Surrogate-model predictions for materials that may not exist (not simulated directly)

Crystal & Symmetry & System & Functional & Surface energy σ [J m⁻²] \\
\hline
TbIr2Ge2 & P4/nmm & (100) surface & ML-r2SCAN & 1.5 \\
KTl2Zn2F7 & I4/mmm & (110) surface & ML-r²SCAN+rVV10 & 0.5 \\
tetragonal Ag$_{2}$MgSnTe$_{4}$ & I$\bar{4}$2m & (103) slab & ML-r2SCAN & 0.3 \\
monoclinic Al$_{3}$ZnCr$_{15}$Ni$_{2}$Ag & C2/m & (130) slab & ML-r²SCAN+rVV10 & 2.4 \\
hexagonal Ba$_{2}$AlSbO$_{6}$ & P$\bar{6}$ & (10$\bar{1}$0) slab & ML-r2SCAN & 0.9 \\
rhombohedral KAg$_{3}$Te$_{3}$ & R$\bar{3}$ & (11$\bar{2}$3) slab & ML-r2SCAN & 0.2 \\
Y3LaCr2V2O12 & P1 & (001) surface & ML-r2SCAN & 1.5 \\
trigonal Nb$_{3}$ICl$_{7}$ & P3m1 & (01$\bar{1}$2) slab & ML-r²SCAN+rVV10 & 0.3 \\
cubic Mg$_{3}$BeC & Pm$\bar{3}$m & (111) slab & ML-r2SCAN & 0.9 \\
monoclinic RbInSi$_{2}$Se$_{6}$ & Cc & (110) slab & ML-r2SCAN & 0.2 \\
Cd3Se2S4 & P41212 & (100) surface & ML-r2SCAN & 0.4 \\
trigonal Cd$_{2}$Sb$_{4}$SiBr$_{8}$ & P3m1 & (0001) slab & ML-r²SCAN+rVV10 & 0.1 \\
Nb2MnRh5 & Pbam & (010) surface & ML-r2SCAN & 2.6 \\
Y7BiTa8O8N16 & Fmm2 & (131) surface & ML-r2SCAN & 1.6 \\
tetragonal Cs$_{3}$LiZnS$_{2}$I$_{2}$ & I$\bar{4}$m2 & (001) slab & ML-r2SCAN & 0.1 \\
orthorhombic TaRh$_{3}$Zn$_{2}$ & Cmmm & (010) slab & ML-r2SCAN & 1.8 \\